Properties predicted by machine learning for materials that may not exist (not simulated directly)

When TaMo4 (I4/m) is calculated with ML-DFT-r2SCAN, the incompressibility is 261 GPa. When hexagonal Ti$_6$MnGe (titanium manganese germanide) (P$\bar{6}$m2) is calculated with ML-DFT-r2SCAN, the incompressibility is 113 GPa. We ran ML-r²SCAN with HSE06 band edges on Cu at the Ge position (Cu$_{Ge}$) in hexagonal Ge$_3$N$_4$ (P6$_3$/m) (remark: further charges may be stable) and found that its (+1/0) charge transition level above the VBM is 0.54 eV. When amorphous Ba$_{0.92}$Li$_{0.08}$O$_{0.96}$ is calculated with ML-r²SCAN with HSE06's shift (remark: a learned potential made the glass; this method failed a lab check), the predicted Tauc bandgap E$_g$ is 3.39 eV. We ran ML-r²SCAN+rVV10 on triclinic CuF$_2$MnO$_4$Te (P$\bar{1}$) (remark: without LO-TO splitting) and found that its highest optical phonon frequency at Γ is 762 cm-1. We ran ML-r²SCAN+U on MnN2F4 (C2/m) (remark: without LO-TO splitting) and found that its highest optical phonon frequency at Γ is 2462 cm-1. When Cr2Ge3Rh3O12 (R-3m) is calculated with ML-r²SCAN+U, with PBEsol+U's ε∞, the ε(0) is 11.7. We ran ML-DFT-r2SCAN on the (100) surface of triclinic AlBeIn$_3$NiO$_8$ (P1) (from the bulk band edges) and found that its valence band maximum below the vacuum level is 5.79 eV.